Surrogate-model predictions

m-HfO₂, Sc replacing Hf paired with an interstitial N atom by ML-predicted HSE06 => pair binding energy (Sc_Hf⁻ + Nᵢ³⁺ ⇌ (Sc_Hf–Nᵢ)²⁺, isolated defects minus complex) 1.4 eV